Estimated by a model fitted to DFT

bixbyite In2O3, Mn at an interstitial site and a single Si atom replacing In on neighbouring sites | ML-HSE06 (remark: shallow levels aren't counted) | transition level above valence band (+3/+2) 1.6 eV
fluorite CeO2, nearest-neighbor pair of substitutional W on the Ce sublattice and a Ga_Ce substitution | ML-estimated HSE06 | reaction energy gain for Ga_Ce(-1) + W_Ce(0) → Ga_Ce–W_Ce(-1) 0.35 eV
diamond cubic Si (space group Fd-3m), complex of a Be_i interstitial and interstitial C | ML-predicted HSE06 | binding energy for E_F pinned at the valence band's top 1.25 eV
wurtzite gallium nitride (space group P6_3mc, hexagonal), vanadium in an interstitial position complexed with N-site F | estimated HSE06 (remark: shallow levels aren't counted) | trap level Et − Ev (3+/2+) 1.66 eV
monoclinic HfO2, Mo at a Hf site paired with Sr on the Hf site | ML-estimated HSE06 (remark: shallow levels aren't counted) | E(+2/0) − E_VBM 0.72 eV
hafnon, HfSiO4, C on Si's site next to La on Si's site | ML-HSE06 | charge-conserving binding energy for C_Si(-2) + La_Si(-1) → C_Si–La_Si(-3) 0.26 eV
litharge-type SnO, Sr on the Sn site beside an As_O substitution | ML-predicted HSE06 | reaction energy gain for As_O(-1) + Sr_Sn(0) + 2 h⁺ → As_O–Sr_Sn(+1) 0.47 eV
3C-SiC, Si-site Ti with an adjacent Si vacancy carrying total charge +1 | estimated HSE06 | long-range migration barrier 6.52 eV
hexagonal La2O3, C_La-Si_La complex | estimated HSE06 | reaction energy gain for C_La(-5) + Si_La(-1) → C_La–Si_La(-6) 0.88 eV
α-Al2O3, C on O's site next to interstitial Na | surrogate HSE06 (remark: shallow levels aren't counted) | 0/-1 thermodynamic level (from VBM) 4.69 eV
2H-MoS2, Mg_Mo-O_i pair | ML-predicted HSE06 | complex binding energy with E_F at the valence band's top 0.86 eV
monoclinic ZrO2, complex of a single Lu atom replacing Zr and the O vacancy at nearest-neighbour separation | ML-predicted HSE06 (remark: shallow levels aren't counted) | depth of the +1/0 level below the CBM 1.3 eV
wurtzite AlN, O on N's site next to interstitial Ni | ML-estimated HSE06 (remark: shallow levels aren't counted) | 0/-1 thermodynamic level (from VBM) 5.04 eV
zinc-blende CdTe, interstitial vanadium diffusion, q = 0 | ML-r2SCAN | migration barrier 0.73 eV
GeO2 (space group P3121), C_i^-2, α-quartz | surrogate r2SCAN | energy barrier for diffusion (excluding formation) 1.95 eV
Hf0.5Zr0.5O2 in hafnia's polar orthorhombic form, with Hf and Zr in alternate (001) planes, nearest-neighbor pair of Ta on the Zr site and a B_Zr substitution | ML-predicted HSE06 (remark: shallow levels aren't counted) | transition level for -3/-4 relative to the VBM 5.39 eV
zinc-blende AlAs (space group F-43m), La on Al's site next to Si on As's site | estimated HSE06 | binding energy of the complex formed via La_Al(0) + Si_As(-1) + h⁺ → La_Al–Si_As(0) 0.22 eV
gallium phosphide, substitutional K on the Ga site complexed with interstitial vanadium | ML-hybrid DFT (HSE06) | binding energy Eb ((K_Ga-vanadiumᵢ)⁻¹ formed from K_Ga⁻² + vanadiumᵢ⁺¹, positive if bound) 1.21 eV
orthorhombic Si2N2O, Ge interstitial carrying total charge -2 | ML-predicted HSE06 | migration barrier 1.02 eV
zinc-blende ZnSe (space group F-43m), 1NN complex of Ga occupying one Zn site with the Li interstitial | ML-predicted HSE06 | neutral complex dissociation energy 0.66 eV
monoclinic Ga2O3, molybdenum atom occupying a gallium site next to silicon on the gallium site | ML-predicted HSE06 (remark: shallow levels aren't counted) | +2/+1 level, VBM-referenced 2.81 eV
BeO, Au_int carrying total charge -1, wurtzite | estimated HSE06 | activation energy for migration 0.88 eV
cubic ZnS, substitutional N on the S site directly beside a vacancy left by a missing Zn atom | estimated HSE06 (remark: shallow levels aren't counted) | thermodynamic -1/-2 level above the valence band 1.53 eV
germanium, complex of the Al_Ge substitutional defect and a single C interstitial at nearest-neighbour separation | ML-HSE06 (remark: shallow levels aren't counted) | +1/0 charge-state transition energy above the VBM 0.08 eV
wurtzite ZnO (space group P63mc), substitutional As on the Zn site as a nearest neighbour of substitutional Mn on the Zn site | surrogate HSE06 | pair binding energy for a Fermi level at the conduction band's bottom 0.26 eV
low quartz (SiO2), interstitial Cu atom directly beside a single B atom replacing Si | surrogate HSE06 (remark: shallow levels aren't counted) | transition level above valence band (+1/0) 2.74 eV
zinc-blende GaSb, Li_Ga-K_i pair | ML-HSE06 | binding energy (positive if they attract) (Li_Ga(-2) + K_i(+1) → Li_Ga–K_i(-1)) 0.64 eV
ZnTe, -1 state of Mo on the Zn site paired with a Zn vacancy, zinc-blende | surrogate r2SCAN | energy barrier for diffusion (excluding formation) 1.62 eV
cubic Sc2O3 (space group Ia-3), one B atom in place of a host Sc atom directly beside the V_Sc defect | ML-HSE06 | binding energy (positive if they attract) (Fermi level at the conduction band's bottom) -0.04 eV
beta-Si3N4, substitutional Mn on the Si site immediately neighbouring one Na atom in an interstitial position | ML-estimated HSE06 | pair binding energy for a Fermi level at the valence band's top -0.43 eV
rutile TiO2, interstitial Ti beside Sc in place of one Ti atom | ML-predicted HSE06 | binding energy of the 0 complex 0.3 eV
zinc-blende GaAs, single Ni interstitial adjacent to Zn on the Ga sublattice | ML-estimated HSE06 | binding energy in the neutral charge state 0.74 eV